hexagonal NbSe2 (0001)/orthorhombic GeS (001) / ML-r²SCAN+rVV10 (remark: this method failed a lab check) / interfacial work of separation: 0.33 J/m2